Machine-learning estimates, not calculations

{"compound": "Fm-3m Pd(111) on Fd-3m YNi2(100)", "method": "estimated r2SCAN+rVV10", "separation work [J/m^2]": 3.9}
{"compound": "CuPd(110) on CeO2(110) (fluorite structure)", "method": "estimated r2SCAN+rVV10", "remark": "this method failed a lab check: a work of adhesion's change between two substrates", "ideal work of separation (W_sep) [J/m^2]": 1.5}
{"compound": "tetragonal TiGa₃(112) grown on tetragonal BaSe₃(001)", "method": "estimated r2SCAN+rVV10", "remark": "this method failed a lab check: work of separation", "separation work [J/m^2]": 1.7}
{"compound": "CuAu-I-type MnPt(101) grown on B35 CoSn(202̄1)", "method": "estimated r2SCAN+rVV10", "separation work [J/m^2]": 2.9}
{"compound": "tetragonal Hf₃Te₂(001) grown on half-Heusler ThNiSn(110)", "method": "estimated r2SCAN+rVV10", "remark": "this method failed a lab check: work of separation", "separation work [J/m^2]": 0.8}
{"compound": "I4/mcm W2B(211) on P4mm PbTiO3(100)", "method": "estimated r2SCAN+rVV10", "remark": "this method failed a lab check: work of separation", "separation work [J/m^2]": 2.4}
{"compound": "rhombohedral perovskite LaCuO₃(101̄4) grown on cubic LaPt₂(110)", "method": "estimated r2SCAN+rVV10", "separation work [J/m^2]": 3.9}
{"compound": "tetragonal Zr₃Te(110) grown on FeB-type ZrGe(110)", "method": "estimated r2SCAN+rVV10", "separation work [J/m^2]": 3.5}
{"compound": "Fdd2 Y3Ge5(010) on Fddd BaAu2P4(001)", "method": "estimated r2SCAN+rVV10", "remark": "this method failed a lab check: work of separation", "separation work [J/m^2]": 1.6}
{"compound": "Pm-3m Ti3AlC(111) on P-62m TaN(10-10)", "method": "estimated r2SCAN+rVV10", "separation work [J/m^2]": 5.9}
{"compound": "hexagonal Zn(0001) grown on inverse perovskite Ti₃AlN(110)", "method": "estimated r2SCAN+rVV10", "separation work [J/m^2]": 3.2}
{"compound": "hexagonal Cd(0001) grown on cementite-type Cr₃C(010)", "method": "estimated r2SCAN+rVV10", "separation work [J/m^2]": 2.8}
{"compound": "Pb(111) coating on ReO₃(110)", "method": "estimated r2SCAN+rVV10", "remark": "this method has passed no lab check, and failed one on pairs that react", "ideal work of separation (W_sep) [J/m^2]": 0.5}
{"compound": "hexagonal WB₂(0001) grown on trigonal SrMg₂As₂(101̄1)", "method": "estimated r2SCAN+rVV10", "remark": "this method failed a lab check: work of separation", "separation work [J/m^2]": 1.8}
{"compound": "orthorhombic PdS₂(001) grown on orthorhombic LaLuO₃(100)", "method": "estimated r2SCAN+rVV10", "separation work [J/m^2]": 0.6}
{"compound": "orthorhombic PdF₄(110) grown on orthorhombic InGaN₂(110) [wurtzite (10-10)]", "method": "estimated r2SCAN+rVV10", "separation work [J/m^2]": 2.2}
{"compound": "orthorhombic PtSi(101) grown on face-centered cubic Rh(111)", "method": "estimated r2SCAN+rVV10", "separation work [J/m^2]": 3.8}
{"compound": "orthorhombic YGe₃(010) grown on rhombohedral KNdS₂(101̄4)", "method": "estimated r2SCAN+rVV10", "remark": "this method failed a lab check: work of separation", "separation work [J/m^2]": 1}
{"compound": "cubic Mo₃Si(111) grown on trigonal ZrSe₂(0001)", "method": "estimated r2SCAN+rVV10", "remark": "this method failed a lab check: work of separation", "separation work [J/m^2]": 1.7}
{"compound": "P-6m2 ZrTe(11-20) on P63/mcm Ti5Si3(0001)", "method": "estimated r2SCAN+rVV10", "separation work [J/m^2]": 2.8}
{"compound": "orthorhombic perovskite NaMgF₃(010) grown on pyrochlore La₂Sn₂O₇(100)", "method": "estimated r2SCAN+rVV10", "separation work [J/m^2]": 0.9}
{"compound": "rhombohedral Ni₃S₂(011̄2) grown on tetragonal ZnCN₂(110)", "method": "estimated r2SCAN+rVV10", "remark": "this method failed a lab check: work of separation", "separation work [J/m^2]": 1.2}
{"compound": "cubic LaZn(100) grown on cubic TaN(100)", "method": "estimated r2SCAN+rVV10", "separation work [J/m^2]": 2.1}
{"compound": "hexagonal TaB₂(0001) grown on tetragonal Ba₂Nb₅O₉(001)", "method": "estimated r2SCAN+rVV10", "separation work [J/m^2]": 2.1}
{"compound": "fcc Cu(110) grown on trigonal GaPO₄(101̄0)", "method": "estimated r2SCAN+rVV10", "remark": "this method failed a lab check: work of separation", "separation work [J/m^2]": 0.7}